Provenance: each value below was estimated by a machine-learned model emulating the named method, and none was calculated or measured. Some random noise has been added.

In the surrogate r2SCAN+rVV10 description of Cu(111) deposited over nitrogen at 10.0 atoms per nm² on MoB2(10-14) (rhombohedral MoB2 type) (remark: this method has passed no lab check, and failed one on pairs that react), the relaxed work of adhesion is 2.67 J m-2.
The short answer is that the surrogate r2SCAN solute segregation energy (energy with the dopant at its preferred interface site less that with it in the semiconductor) for an interface between amorphous TiZrO4 and Ge(100) containing one chromium atom in an interstitial position (remark: an idealized interface; a learned potential made the glass) is about -1.8 eV.
At the surrogate r2SCAN level, the interface segregation energy (lowest-energy interface site minus semiconductor bulk site) for an interstitial manganese atom at the boundary between SiGe(110) and a film of Pb (remark: an idealized interface) is -1.1 eV.
Note on Ge-site Ru neighboring Ru in an interstitial position (Ru_Ge–Ru_i) in zinc-blende SiGe (F-43m, cubic, alloy in an ordered configuration): association energy (neutral pair from neutral constituents, > 0 is attractive) with surrogate HSE06 is 1.9 eV.
In surrogate r2SCAN, the segregation energy (dopant energy at the best interface site minus that inside the semiconductor) associated with the Ru_i defect at the junction of Ta (bcc) and Si(100) (remark: an idealized interface) is -2.7 eV.
Q: What is the surrogate r2SCAN bulk-to-interface transfer energy (dopant energy at the best interface site minus that in the semiconductor) for interstitial platinum located at the Si(100)/TiIr3 (relaxed from COD 1523588) boundary (remark: an idealized interface)? A: -1.6 eV.
Property: relaxed work of separation (cost per unit area of detaching the film, with the impurity on the more favourable face); system: an interface holding 1.1e15 atoms/cm² of zirconium between Cr(110) and Si3N4(10-10) (β-silicon nitride structure) (remark: not checked against measurements); surrogate r2SCAN value: about 3.0 J m-2.
Surrogate r2SCAN puts the work of separation (relaxed, with the impurity staying on whichever surface gives the lower energy) for the Sn(100)/V-terminated SrVO3(001) (cubic perovskite type) stack with 1/4 ML of carbon between the layers (remark: not checked against measurements) at 0.0 J m-2.
With the surrogate HSE06 functional, the complex binding energy for neutral defects (> 0 is attractive) for the P_As-Sn_In complex in CuAu-type InGaAs2 (ordered arrangement of the alloy atoms) works out to 0.55 eV.
With exchange and correlation described by surrogate HSE06, the interstitial trapping energy for an interstitial chromium atom held at a cluster of two Mg substituted next to a vacancy in diamond cubic Si (Fd-3m) (remark: all defects neutral) is about 2.64 eV.
The surrogate HSE06 number for the binding energy (positive if they attract) (between neutral defects) of the Nb-Hf pair (Nb$_{i}$–Hf$_{i}$) in zinc-blende SiGe (F$\bar{4}$3m, No. 216, long-range-ordered alloy) is 1.5 eV.
The surrogate HSE06 result for the pair binding energy for neutral pair from neutral constituents (energy cost of separating the pair) of a vacancy of Al next to Mo on Al's site in wurtzite AlN (P63mc) is 2.3 eV.
Going by surrogate r2SCAN, the relaxed interfacial work of separation for IrO2(110) (rutile type) covered first with 4.2 atoms/nm² of sulfur and then with Au(111) (remark: not checked against measurements) should be 0.76 J m-2.
For reference, the surrogate HSE06 sequential binding energy (energy with which the preformed neutral cluster holds one further neutral interstitial) for the complex formed when tungsten at an interstitial site joins a dopant-vacancy complex of composition CV in diamond cubic Si (Fd-3m, No. 227) is about 4.1 eV.
Modelling the Fe(Ti)–Re(Ti) complex in anatase TiO2 (I41/amd, no. 141) with surrogate HSE06, one finds that the binding energy of the complex (neutral defects, > 0 is attractive) is about 1.6 eV.
In this work, the binding energy (neutral defects, energy cost of separating the pair) for Sr at the Si position complexed with W at the Ge position (SrSi–WGe) in zinc-blende Si0.5Ge0.5 (ordered alloy structure) at the surrogate HSE06 level is 1.98 eV.
Entry for an extra manganese atom between lattice sites in the interfacial region of Ir (fcc)/Si(111) (remark: an idealized interface): surrogate r2SCAN interface segregation energy (referenced to the dopant inside the semiconductor, negative if the best interface site attracts it) = -1.9 eV.
